{"compound": "I4/mcm CuAl2(101) on Immm RbO(011)", "method": "ML-r²SCAN+rVV10 with HSE06 band edges", "remark": "this method failed a lab check", "Schottky barrier height for electrons [eV]": 2.68}
{"compound": "Pnma IrGe(001) on P-4m2 InGaP2(001) [zincblende (100)]", "method": "ML-r²SCAN+rVV10 with HSE06 band edges", "remark": "this method failed a lab check", "Schottky barrier height for electrons [eV]": 1.02}
{"compound": "rhombohedral Ni3S2 (10-11)/tetragonal NiSi3P4 (102)", "method": "ML-r²SCAN+rVV10 with HSE06 band edges", "remark": "this method failed a lab check", "Schottky barrier height for electrons [eV]": 0.55}
{"compound": "orthorhombic Y4C5 (010)/ZnI2 (001) [P42/nmc]", "method": "ML-r²SCAN+rVV10 with HSE06 band edges", "remark": "this method failed a lab check", "Schottky barrier height for electrons [eV]": 0.67}
{"compound": "tetragonal Ti5Te4 (110)/monoclinic ZnAs2 (100)", "method": "ML-r²SCAN+rVV10 with HSE06 band edges", "remark": "this method failed a lab check", "Schottky barrier height for electrons [eV]": 0.54}
{"compound": "hexagonal ScB2 (10-11)/cubic PbSe (111)", "method": "ML-r²SCAN+rVV10 with HSE06 band edges", "remark": "this method failed a lab check", "Schottky barrier height for electrons [eV]": -0.48}
{"compound": "orthorhombic YGe (010)/orthorhombic Si2N2O (010)", "method": "ML-r²SCAN+rVV10 with HSE06 band edges", "remark": "this method failed a lab check", "Schottky barrier height for electrons [eV]": 3.49}
{"compound": "L12 Ni3Si (111)/rhombohedral Te4O9 (0001)", "method": "ML-r²SCAN+rVV10 with HSE06 band edges", "remark": "this method failed a lab check", "Schottky barrier height for electrons [eV]": 0.74}
{"compound": "Fm-3m ErAs(100) on P63/mmc BaAgP(10-10)", "method": "ML-r²SCAN+rVV10 with HSE06 band edges", "remark": "this method failed a lab check; 4f levels left out", "Schottky barrier height for electrons [eV]": 0.69}
{"compound": "Pnma HfSi(001) on Cmce BaB2Se6(001)", "method": "ML-r²SCAN+rVV10 with HSE06 band edges", "remark": "this method failed a lab check", "Schottky barrier height for electrons [eV]": 1.14}
{"compound": "WC-type ZrTe (10-11)/orthorhombic LaRhO3 (001)", "method": "ML-r²SCAN+rVV10 with HSE06 band edges", "remark": "this method failed a lab check", "Schottky barrier height for electrons [eV]": 0.81}
{"compound": "face-centered cubic Pt (111)/tetragonal WO3 (001)", "method": "ML-r²SCAN+rVV10 with HSE06 band edges", "remark": "this method failed a lab check", "Schottky barrier height for electrons [eV]": -0.41}
{"compound": "β-Co (110)/cubic CrN (100)", "method": "ML-r²SCAN+rVV10 with HSE06 band edges", "remark": "this method failed a lab check", "Schottky barrier height for electrons [eV]": 0.40}
{"compound": "cubic ThN (100)/tetragonal CuInSe2 (110)", "method": "ML-r²SCAN+rVV10 with HSE06 band edges", "remark": "this method failed a lab check", "Schottky barrier height for electrons [eV]": -0.11}
{"compound": "rhombohedral Ni3Se2 (10-11)/B3 BeTe (110)", "method": "ML-r²SCAN+rVV10 with HSE06 band edges", "remark": "this method failed a lab check", "Schottky barrier height for electrons [eV]": 1.51}
{"compound": "face-centered cubic Au (111)/rhombohedral AlF3 (11-20)", "method": "ML-r²SCAN+rVV10 with HSE06 band edges", "remark": "this method failed a lab check", "Schottky barrier height for electrons [eV]": 2.04}
{"compound": "rutile-type IrO2 (100)/zircon-type NbBO4 (110)", "method": "ML-r²SCAN+rVV10 with HSE06 band edges", "remark": "this method failed a lab check", "Schottky barrier height for electrons [eV]": 1.48}
{"compound": "Pm-3m TmMg(100) on P4/nmm BaHfN2(001), fit 2", "method": "ML-r²SCAN+rVV10 with HSE06 band edges", "remark": "this method failed a lab check; 4f levels left out", "Schottky barrier height for electrons [eV]": 0.03}
{"compound": "cubic Ir (100)/sodalite-type Ca4Al6O13 (100)", "method": "ML-r²SCAN+rVV10 with HSE06 band edges", "remark": "this method failed a lab check", "Schottky barrier height for electrons [eV]": 2.67}
{"compound": "I41/amd WB(001) on P21/c La2Si2O7(011)", "method": "ML-r²SCAN+rVV10 with HSE06 band edges", "remark": "this method failed a lab check", "Schottky barrier height for electrons [eV]": 4.00}
{"compound": "hexagonal V2AlC (0001)/cubic ZnSe (110)", "method": "ML-r²SCAN+rVV10 with HSE06 band edges", "remark": "this method failed a lab check", "Schottky barrier height for electrons [eV]": 0.20}
{"compound": "cubic CoGa (110)/hexagonal MoS2 (0001)", "method": "ML-r²SCAN+rVV10 with HSE06 band edges", "remark": "this method failed a lab check", "Schottky barrier height for electrons [eV]": 0.57}
{"compound": "L12 Ni3Si (110)/tetragonal Ba2HfS4 (001)", "method": "ML-r²SCAN+rVV10 with HSE06 band edges", "remark": "this method failed a lab check", "Schottky barrier height for electrons [eV]": -0.55}
{"compound": "B2 PrCd (110)/cubic ZrO2 (111)", "method": "ML-r²SCAN+rVV10 with HSE06 band edges", "remark": "this method failed a lab check; 4f levels left out", "Schottky barrier height for electrons [eV]": 0.67}
{"compound": "P-3m1 Sb2Te(0001) on F-43m VFeSb(110)", "method": "ML-r²SCAN+rVV10 with HSE06 band edges", "remark": "this method failed a lab check", "Schottky barrier height for electrons [eV]": 0.63}
{"compound": "orthorhombic Ru4Si3 (001)/orthorhombic CaCl2 (010)", "method": "ML-r²SCAN+rVV10 with HSE06 band edges", "remark": "this method failed a lab check", "Schottky barrier height for electrons [eV]": 3.18}
{"compound": "face-centered cubic Pb (100)/rhombohedral MgTiO3 (0001)", "method": "ML-r²SCAN+rVV10 with HSE06 band edges", "remark": "this method failed a lab check", "Schottky barrier height for electrons [eV]": 1.59}
{"compound": "hexagonal WN (10-10)/orthorhombic Sb2S3 (100)", "method": "ML-r²SCAN+rVV10 with HSE06 band edges", "remark": "this method failed a lab check", "Schottky barrier height for electrons [eV]": 0.63}
{"compound": "cubic AcH2 (110)/orthorhombic GaO2H (100)", "method": "ML-r²SCAN+rVV10 with HSE06 band edges", "remark": "this method failed a lab check", "Schottky barrier height for electrons [eV]": 0.21}
{"compound": "MgCu2-type YNi2 (111)/trirutile-type MgTa2O6 (101)", "method": "ML-r²SCAN+rVV10 with HSE06 band edges", "remark": "this method failed a lab check", "Schottky barrier height for electrons [eV]": 0.35}
{"compound": "P-31m Ta2N(10-10) on Pna21 BeSiN2(010)", "method": "ML-r²SCAN+rVV10 with HSE06 band edges", "remark": "this method failed a lab check", "Schottky barrier height for electrons [eV]": 3.45}
{"compound": "anti-ThCr2Si2-type La2BiO2 (101)/monoclinic TiS3 (001)", "method": "ML-r²SCAN+rVV10 with HSE06 band edges", "remark": "this method failed a lab check", "Schottky barrier height for electrons [eV]": 0.27}